Crystal, Theory, Interface energy [J/m^2]
Mo3Si on 6H-SiC(0001), ML-DFT-r2SCAN, 2.26
TaGe2 on GaAs(001), ML-DFT-r2SCAN, 1.21
"PdH on Si(001), with segregated Ir", ML-DFT-r2SCAN, -0.81
Pt on H-terminated diamond(001), ML-DFT-r2SCAN, 1.94
Zr2Pd in contact with AlGaSb2 (110), ML-DFT-r2SCAN, 0.06
V3Ir in contact with zinc telluride (001), ML-DFT-r2SCAN, 1.63
Ru2B3 in contact with germanium (100), ML-DFT-r2SCAN, 1.29
Sc5Pb3 on AlGaN2(000-1), ML-DFT-r2SCAN, -0.18
PdZn in contact with zinc oxide (0001), ML-DFT-r2SCAN, 1.36
HfW2 on 4H-SiC(000-1), ML-DFT-r2SCAN, 0.73
ZrOs in contact with 6H-SiC (0001), ML-DFT-r2SCAN, 2.01
Zr5Si3 in contact with InGaP2 (001), ML-DFT-r2SCAN, -0.30
Hf5Ge3 in contact with In2AsP (110), ML-DFT-r2SCAN, 0.19
ZrRu in contact with zinc telluride (001), ML-DFT-r2SCAN, 0.77
MgPd in contact with β-Ga2O3 (001), ML-DFT-r2SCAN, -1.02
AuSn in contact with CdZnTe2 (110), ML-DFT-r2SCAN, 0.54